Machine-learning estimates, not calculations

formula; case; functional; remark; transition level above valence band (+1/0) [eV]
zinc-blende Si₀.₅Ge₀.₅; interstitial chromium adjacent to sulfur substituting for germanium, modeled as an ordered alloy; surrogate HSE06; shallow levels aren't counted; 0.75